In2MoF9 (P-3m1) by ML-r2SCAN+U and HSE06 → absolute infrared intensity of the most intense band 1515 km/mol
RbLaSnHgF10 (P-1) by ML-r2SCAN → lattice contribution to the permittivity ε_latt 6
C32H24Cl2O8Mn2 (C2/m) by ML-r2SCAN+rVV10 shifted to the HSE06 gap → lowest photon energy with direct absorption coefficient α_dir ≥ 10 μm⁻¹ 4.1 eV
Cu4NbO4 (C2/m) by ML-r2SCAN → abs(P(EF)) 3 %
In2H30C18N18O (P-1) by ML-r2SCAN+rVV10 shifted to the HSE06 gap → constringence 39
Ge5Ag4Pd (P4/mmm) by ML-r2SCAN → ρ 8.3 g cm⁻³
Hf3Zr9Sc3Ir2 (P2) by ML-r2SCAN → ε2^inter(5 eV) 9
Sr8MgV3O16 (R3m) by ML-HSE06 → energy of the lowest non-ferromagnetic order relative to the ferromagnetic state 0 meV per magnetic atom